Neural-network predictions for known or invented materials

With ML-RPBE, we obtain for the tetragonal CaFe₂GeAs(110) surface (I4mm, no. 107) a RPBE adsorption energy of O of -0.58 eV.